Predictions of a model fitted to DFT for possibly hypothetical materials (not calculations)

When monoclinic GeSiTe₃ (P2₁/c) is calculated with ML-r2SCAN+rVV10, the formation energy is -0.03 eV/atom.

We ran ML-HSE06 + SOC on the Ge/In₀.₀₆₂₅Al₀.₃₁₂₅Ga₀.₆₂₅P heterojunction, coherently strained to (001)-oriented GaAs (remark: this method failed a lab check) and found that its valence band lineup (Ge measured from In₀.₀₆₂₅Al₀.₃₁₂₅Ga₀.₆₂₅P) is 1.08 eV.